Surrogate-model predictions

## tetragonal Nb3Si(100)/cubic HfC(100)
ML-predicted r²SCAN+rVV10 results
ideal work of separation: 2.84 J m⁻²

## Pm-3n W(111) on P6/mmm ThNi2(0001)
ML-predicted r²SCAN+rVV10 results
ideal work of separation: 5.93 J m⁻²

## defect chalcopyrite ZnIn2Te4(100)/cubic InAs(100)
ML-predicted r²SCAN+rVV10 results
ideal work of separation: 1.28 J m⁻²

## rhombohedral Bi(0001)/cubic TlBr(100)
ML-predicted r²SCAN+rVV10 results
remark: this method failed a lab check: work of separation
ideal work of separation: 0.27 J m⁻²

## cubic DyH2(111)/α-Ti3SiC2(0001)
ML-predicted r²SCAN+rVV10 results
ideal work of separation: 2.91 J m⁻²

## hexagonal TaB2(10-12)/hexagonal Mo2GaC(0001)
ML-predicted r²SCAN+rVV10 results
ideal work of separation: 4.46 J m⁻²

## hexagonal Mo2GaC(0001)/β-W(111)
ML-predicted r²SCAN+rVV10 results
ideal work of separation: 5.6 J m⁻²

## Ta(110)/BaWO4(001) (scheelite type) interface
ML-predicted r²SCAN+rVV10 results
remark: this method failed a lab check: a work of adhesion's change between two substrates
ideal work of separation: 1.68 J m⁻²